Neither calculated nor measured, every value below is a machine-learned model's estimate of what the named method would find. Some random noise has been added.

For the Co(0001)/Ti-ended PbTiO3(100) (tetragonal perovskite structure) stack with Al at 0.75 monolayer coverage between the layers (remark: not checked against measurements), we find the ML-predicted r2SCAN relaxed adhesion energy (work per area to split the interface, minimized over which surface keeps the impurity) to be 1.44 J/m².
The ML-predicted r2SCAN value of the relaxed separation work (lower of the values for leaving the impurity on the film or on the substrate) for Ir(111)/BaO-ended BaSnO3(001) (cubic perovskite structure) with O at a coverage of 1/4 ML between film and substrate (remark: not checked against measurements) is 0.52 J/m².
Evaluating the dopant segregation energy (best interface site relative to the semiconductor interior, negative if the interface is preferred) for the Te_Ge substitutional defect sitting between the TaGe2 film and the Ge(111) surface (remark: an idealized interface) with ML-predicted r2SCAN gives about -2.48 eV.
As for a vacancy whose nearest neighbours include three Sn in Si after capturing W at an interstitial site, the attachment energy (one extra neutral interstitial joining a neutral cluster, positive if bound) with ML-predicted HSE06 comes out at about 2.30 eV.
Within ML-predicted HSE06, the neutral-pair binding energy (positive when the pair is more stable than its separate neutral parts) for an adsorbed Mn atom and Ga occupying one Te site in adjacent positions in the monolayer MoTe2 lattice comes to about 1.68 eV.
Using ML-predicted HSE06, we find that the complex binding energy (sum of the two neutral formation energies minus that of the neutral pair) for the Sc interstitial and interstitial Ag side by side in SiGe is 0.94 eV.
